Estimated by a model fitted to DFT

According to ML-predicted r2SCAN+rVV10, a rutile RuO2(110)/monoclinic Sc2Si2O7(010) stack (remark: this method failed a lab check: work of separation) has a work of separation of 0.96 J/m². At the ML-predicted r2SCAN+rVV10 level, a cubic ScAl3(100)/fluorite-type PtIn2(111) stack shows a work of separation of 1.91 J/m². According to ML-predicted r2SCAN+rVV10, a tetragonal TaAs(001)/chalcopyrite MgGeAs2(110) stack (remark: this method failed a lab check: work of separation) has a work of separation of 2.69 J/m². At the ML-predicted r2SCAN+rVV10 level, an orthorhombic Si2N2O(100)/trigonal GaPO4(0001) stack shows a work of separation of 1.64 J/m². At the ML-predicted r2SCAN+rVV10 level, a hexagonal Ti(10-11)/rhombohedral CaSnF6(01-12) stack (remark: this method failed a lab check: work of separation) shows a work of separation of 3.79 J/m². According to ML-predicted r2SCAN+rVV10, a hexagonal YCu5(0001)/hexagonal LaCu2(10-10) stack has a work of separation of 2.95 J/m². At the ML-predicted r2SCAN+rVV10 level, a 6H SiC(10-10)/wurtz-stannite Cu2MgSiS4(010) stack shows a work of separation of 1.53 J/m². At the ML-predicted r2SCAN+rVV10 level, a cubic Fe(110)/cubic Ca(100) stack shows a work of separation of 2.37 J/m². According to ML-predicted r2SCAN+rVV10, a trigonal Co2AlSi2(01-11)/tetragonal TiAl3(112) stack has a work of separation of 2.86 J/m². At the ML-predicted r2SCAN+rVV10 level, Fm-3m NiSi2(111) on Pm-3m TiIr3(100) shows a work of separation of 4.59 J/m². At the ML-predicted r2SCAN+rVV10 level, a rhombohedral SbI3(0001)/tetragonal ZrO2(101) stack shows a work of separation of 0.34 J/m². At the ML-predicted r2SCAN+rVV10 level, NiAl(110) on Na2O(111) (antifluorite structure) (remark: this method failed a lab check: a work of adhesion's change between two substrates) shows a work of separation of 0.6 J/m². According to ML-predicted r2SCAN+rVV10, a tetragonal TiGa3(101)/bcc K(110) stack has a work of separation of 1.12 J/m². According to ML-predicted r2SCAN+rVV10, a B20 PdGa(111)/orthorhombic PtSi(100) stack has a work of separation of 3.24 J/m². According to ML-predicted r2SCAN+rVV10, Pt3Sn(111) in contact with B-terminated ZrB2(0001) (remark: this method has passed no lab check, and failed one on pairs that react) has a work of separation of 3.66 J/m². At the ML-predicted r2SCAN+rVV10 level, an InSe(0001) [P63/mmc]/SiO2(110) [I-42d] stack shows a work of separation of 0.65 J/m².